Machine-learning estimates for known or invented materials (not calculations)

At the ML-r2SCAN+rVV10 level, AlN(11-20)/WSe2(0001) (remark: this method failed a lab check) shows a work of separation of 0.41 J/m².
According to ML-r2SCAN+rVV10, Ir(111)/AlP(110) (remark: this method failed a lab check) has a work of separation of 3.01 J/m².
According to ML-r2SCAN+rVV10, Pmmn Cu3Sn(021) on I41/amd Mg2NF(001) (remark: this method failed a lab check) has a work of separation of 1.01 J/m².
At the ML-r2SCAN+rVV10 level, Nb3Se4(10-10)/NaScO2(0001) (remark: this method failed a lab check) shows a work of separation of 1.11 J/m².
At the ML-r2SCAN+rVV10 level, P4/nmm BaHCl(001) on C2/m HgCdO2(010) (remark: this method failed a lab check) shows a work of separation of 0.50 J/m².
At the ML-r2SCAN+rVV10 level, Ir(111)/GdGaO3(110) (remark: this method failed a lab check) shows a work of separation of 1.65 J/m².
At the ML-r2SCAN+rVV10 level, I4/mcm CuAl2(101) on C2/m Ga2O3(100) (remark: this method failed a lab check) shows a work of separation of 0.98 J/m².
According to ML-r2SCAN+rVV10, Pt2Si(100)/LaP(100) (remark: this method failed a lab check) has a work of separation of 1.92 J/m².
At the ML-r2SCAN+rVV10 level, ScNiSb(110)/tetragonal PbTiO3(100) (remark: this method failed a lab check) shows a work of separation of 1.55 J/m².
According to ML-r2SCAN+rVV10, I4/mcm Ta5Ge3(110) on Fd-3m La2Ti2O7(110) (remark: this method failed a lab check) has a work of separation of 1.82 J/m².
At the ML-r2SCAN+rVV10 level, WN(10-10)/Ca(111), lattice match 2 (remark: this method failed a lab check) shows a work of separation of 2.32 J/m².
According to ML-r2SCAN+rVV10, InTaO4(010)/ZrGeO4(001) (remark: this method failed a lab check) has a work of separation of 2.04 J/m².
At the ML-r2SCAN+rVV10 level, WSe2(0001)/ZnSb2O6(100) (remark: this method failed a lab check) shows a work of separation of 0.34 J/m².
At the ML-r2SCAN+rVV10 level, SrGa4(101)/GaAs(111)B (remark: this method failed a lab check) shows a work of separation of 1.71 J/m².
At the ML-r2SCAN+rVV10 level, ZrSe3(001)/As2Te3(100) (remark: this method failed a lab check) shows a work of separation of 0.24 J/m².
According to ML-r2SCAN+rVV10, Y2Si2O7(110)/La3TaO7(110) (remark: this method failed a lab check) has a work of separation of 1.56 J/m².